Regarding Ba<sub>2</sub>HgP<sub>2</sub>, its ML-estimated room-temperature thermal conductivity is 1.15 W/(m K). Rb2LiWCl7 has an ML-estimated thermal conductivity λ of 0.71 W/mK.